Surrogate-model predictions

surrogate r2SCAN+rVV10 run on Sr(001) on SnO2(101) (rutile structure) (remark: this method failed a lab check: a work of adhesion's change between two substrates) finished: reversible work per unit area to separate the interface into two free surfaces = 2.96 J m-2
surrogate r2SCAN+rVV10 run on Fd-3m HfMo₂ (100)/F-43m BeSe (110) stack (remark: this method failed a lab check: work of separation) finished: work per unit area to separate the interface into two free surfaces = 1.91 J m-2